According to ML-r²SCAN+rVV10, an Y3GaO6(110)/Y2SiO5(10-1) junction (remark: this method failed a lab check) has an interfacial work of separation of 1.62 J/m^2.

According to ML-r²SCAN+rVV10, a Mg2GeO4(110)/Sr2Ta2O7(010) junction (remark: this method failed a lab check) has an interfacial work of separation of 1.30 J/m^2.

At the ML-r²SCAN+rVV10 level, a cubic GeTe(100)/Ru(0001) junction (remark: this method failed a lab check) shows an interfacial work of separation of 2.64 J/m^2.

According to ML-r²SCAN+rVV10, 4H SiC(11-20) on Pbca HfO2(010) (remark: this method failed a lab check) has an interfacial work of separation of 4.11 J/m^2.

According to ML-r²SCAN+rVV10, a HfC(100)/Ba2ZnAs2(010) junction (remark: this method failed a lab check) has an interfacial work of separation of 0.79 J/m^2.

According to ML-r²SCAN+rVV10, a TiO2(100) (P4_2/mnm)/VFeSb(100) junction (remark: this method failed a lab check) has an interfacial work of separation of 1.35 J/m^2.

At the ML-r²SCAN+rVV10 level, a ScAl3N4(010) [wurtzite (11-20)]/SrTiO3(110) junction, lattice match 3 (remark: this method failed a lab check) shows an interfacial work of separation of 1.72 J/m^2.

At the ML-r²SCAN+rVV10 level, an As(0001)/Au(100) junction (remark: this method failed a lab check) shows an interfacial work of separation of 1.18 J/m^2.

According to ML-r²SCAN+rVV10, Fd-3m LuIr2(100) on Pa-3 ZnSe2(110) (remark: this method failed a lab check) has an interfacial work of separation of 3.20 J/m^2.

At the ML-r²SCAN+rVV10 level, a MgPd(111)/Ti2O(0001) junction (remark: this method failed a lab check) shows an interfacial work of separation of 3.68 J/m^2.

At the ML-r²SCAN+rVV10 level, a LaGaO3(001)/MgO(100) junction (remark: this method failed a lab check) shows an interfacial work of separation of 0.92 J/m^2.

At the ML-r²SCAN+rVV10 level, a Bi3Se4(0001)/SrMnO3(100) junction (remark: this method failed a lab check) shows an interfacial work of separation of 0.77 J/m^2.